Source of all values: a machine-learned model estimating the named method's output, not calculations or measurements. Some random noise has been added.

Estimated work of separation after relaxation for Rh(111) deposited over 10.9 S atoms per square nanometre on δ-MoN-type MoN(10-11) (remark: not checked against measurements) (estimated r2SCAN): 1.69 J/m².
The value we adopt for the estimated HSE06 interstitial binding energy (relative to the existing neutral cluster and a distant neutral interstitial, positive if bound) of the Fe_i defect added to the dopant-decorated vacancy TeV in Ge (Fd-3m) is 3.1 eV.
Question: For Rh(111) bonded to LiNbO3(11-20) (lithium niobate structure) with B at an areal density of 2.4 nm^-2 in between (remark: not checked against measurements), what is the work of separation (relaxed, with the impurity staying on whichever surface gives the lower energy) in estimated r2SCAN? Answer: about 0.8 J/m2.
We consider the 1NN complex of the Li-on-B substitution with one Sc atom in place of a host B atom in zinc-blende BAs, for which the estimated HSE06 neutral binding energy (referenced to the two isolated neutral defects, positive if pairing is favoured) is about 1.31 eV.
Within the estimated HSE06 approximation, the defect-pair binding energy (all species neutral, positive for attraction) for one Re atom in place of a host Si atom and Li substituting for Ge in adjacent positions in the SiGe, ordered as zinc blende (the real alloy is random) lattice takes the value 2.55 eV.
For Sb(0001) bonded to NiSi(111) (MnP structure) with S at a dose of 7.0e14 cm^-2 in between (remark: not checked against measurements), the estimated r2SCAN film-substrate work of separation (including relaxation, with the impurity remaining on the surface where it is more stable) is 0.2 J/m2.
Within the estimated r2SCAN+rVV10 approximation, the work of separation for Cr(110) in contact with Si2N2O(110) (sinoite structure) across an interface containing 4.6e14 atoms/cm² of C (remark: this method failed its lab check) takes the value 2.17 J/m².
Checked the estimated HSE06 neutral-pair binding energy (positive when the pair is more stable than its separate neutral parts) for one Ru atom in place of a host Ge atom and an interstitial W atom side by side in germanium and got 2.0 eV.
Estimated best-site segregation energy for one N atom in an interstitial position at the interface of ZrH on Si(110) (remark: an idealized interface) (estimated r2SCAN): -2.8 eV.
